Predictions of a model fitted to DFT for known or invented materials (not first-principles results)

ML-r²SCAN predicts that amorphous Sn69Ga18Zn13 oxide (remark: a learned potential made the glass) has an ε$_s$ of 14.2.

ML-r²SCAN predicts that melt-quenched amorphous Zr-Al-Ta-Nb-O (cation ratio Zr:Al:Ta:Nb = 35:34:18:13) (remark: a learned potential made the glass) has an ε$_s$ of 17.4.

ML-r²SCAN predicts that melt-quenched amorphous germanium-arsenic-sulfur (3 at.% Ge, 6 at.% As and 91 at.% S) (remark: a learned potential made the glass) has an ε$_s$ of 5.03.

ML-r²SCAN predicts that amorphous La43Zr33Hf24 oxide (remark: a learned potential made the glass) has an ε$_s$ of 23.5.

ML-r²SCAN predicts that amorphous Hf60Ti29Sr11 oxide (remark: a learned potential made the glass) has an ε$_s$ of 20.1.

ML-r²SCAN predicts that melt-quenched amorphous Zr-La-Hf-O (cation ratio Zr:La:Hf = 66:23:11) (remark: a learned potential made the glass) has an ε$_s$ of 23.9.

ML-r²SCAN gives melt-quenched amorphous Hf$_{22.3}$Y$_{10.2}$Al$_4$O$_{58.4}$N$_{5.1}$ (remark: a learned potential made the glass) an ε$_s$ of 18.9.

ML-r²SCAN predicts that amorphous Hf54Si35Sr11 oxynitride with 64% N (remark: a learned potential made the glass) has an ε$_s$ of 16.9.

ML-r²SCAN gives melt-quenched amorphous Si:H (28 at.% H, 1.951 g/cc) (remark: a learned potential made the glass) an ε$_s$ of 11.5.

ML-r²SCAN predicts that melt-quenched amorphous In$_{23.9}$Ga$_{11.7}$B$_{9.5}$O$_{29.1}$N$_{25.8}$ (remark: a learned potential made the glass) has an ε$_s$ of 15.9.

ML-r²SCAN gives amorphous Ge15As13Mg19Se53 (remark: a learned potential made the glass) an ε$_s$ of 11.3.

ML-r²SCAN predicts that melt-quenched amorphous arsenic-sulfur (22 at.% As and 78 at.% S) (remark: a learned potential made the glass) has an ε$_s$ of 6.41.

ML-r²SCAN gives melt-quenched amorphous La-Ta-O (cation ratio La:Ta = 69:31) (remark: a learned potential made the glass) an ε$_s$ of 23.3.

ML-r²SCAN predicts that melt-quenched amorphous Mg-Al-Sc-O (cation ratio Mg:Al:Sc = 66:29:5) (remark: a learned potential made the glass) has an ε$_s$ of 10.0.

ML-r²SCAN gives melt-quenched amorphous Zn-Al-O (cation ratio Zn:Al = 53:47) (remark: a learned potential made the glass) an ε$_s$ of 10.2.

ML-r²SCAN predicts that amorphous As32Ge13Se55 (remark: a learned potential made the glass) has an ε$_s$ of 10.1.